Crystal, Space group, Theory, Result
KLiAg2Se2, P-3m1, ML-r2SCAN+rVV10 shifted to the HSE06 gap, predicted energy difference ΔE (absorption onset minus band gap) 0.00 eV
Ti2Mn8NO, "Pca21, no. 29", ML-r²SCAN, imaginary part of the dielectric function at 633 nm 21
Ta4CoCu, "P4/mcc, no. 124", ML-r²SCAN, bulk-to-shear modulus ratio 2.6
Rb2Ba2Te4O15, "P-31c, no. 163", ML-r2SCAN shifted to the HSE06 gap, Abbe's number 35